Bi2MnO4 [P4/ncc] was studied in ML-HSE06 hybrid DFT, where its predicted E_gap equals 2.1 eV.
Within ML-r²SCAN+rVV10, the (11-21) surface of RbMgI3 [P63/mmc] is found to have a specific surface energy of 0.2 J m⁻².
H3Ni3NbO7 [Pm] was studied in ML-r²SCAN+U+rVV10, where its rigidity modulus equals 41 GPa.
the LiAl2AsS2 (001) surface [I-4m2] was studied in ML-r2SCAN meta-GGA, where its ionization energy equals 4.0 eV.
a Cr(110) (Im-3m)/AlInN2(010) (Pmc21) [wurtzite (10-10)] Schottky contact was studied in ML-r²SCAN+rVV10 with HSE06 band edges (remark: this method failed a lab check), where its φBn equals 0.4 eV.
amorphous Si33.3Al1.8Sc1.5O46.9N16.5 was studied in ML-HSE06 hybrid DFT (remark: a learned potential made the glass), where its predicted band gap (tail states included) equals 4.5 eV.
Within ML-HSE06 hybrid DFT, the point defect Fe_Ga in Ag2Ga2TeSe3 [C2] (remark: further charges may be stable) is found to have a (0/-) acceptor level above the valence band of 0.5 eV.
Within ML-r²SCAN+U and HSE06, Ca6Hf5O15 [R32] is found to have an ε_inf of 4.3.